## crystalline BeCr/amorphous Al2O3 interface, interfacial oxygen 7 nm⁻²
ML-DFT-r2SCAN results
remark: a learned potential made the glass; this method failed a lab check
effective work function: 4.59 eV

## Lu2Zr2O7 (No. 227)
ML-DFT-r2SCAN results
formation energy: -3.74 eV per atom

## Th4Ge3N2(1 0 0) (No. 12)
ML-r2SCAN+rVV10 results
work function: 3.42 eV

## BaPd2Sb2(1 0 0) (No. 123)
ML-DFT-r2SCAN results
work function: 4.03 eV

## PtInAs(1 1 0) (No. 216)
ML-DFT-r2SCAN results
surface energy: 0.57 J/m²

## ordered Rb0.5K0.5YbP (No. 99)
ML-DFT-r2SCAN results
electronic permittivity: 6.97

## Gd3CuSiO7 (No. 173), at 300 K
ML-DFT-r2SCAN results
isotopically pure lattice thermal conductivity: 2.65 W/(m K)

## Pb2(PO4)I (P21/c)
ML-r2SCANh results
formation energy: -1.82 eV per atom

## NaBa3IrO6(02-21) (No. 167), from the bulk band edges
ML-DFT-HSE06 results
ionization potential: 3.56 eV

## wurtzite-kesterite silver zinc tin sulfide, N substitutional on S, in the growth that favours it most
ML-r2SCAN with HSE06 band edges results
remark: further charges may be stable
formation energy with Fermi level in mid gap: 3.49 eV

## ZrGaSn2 (No. 65)
ML-DFT-r2SCAN results
plasma frequency: 5.17 eV

## Cs2TlBr3 (No. 164)
ML-r2SCAN+rVV10 results
hole mass: 3.5 m_e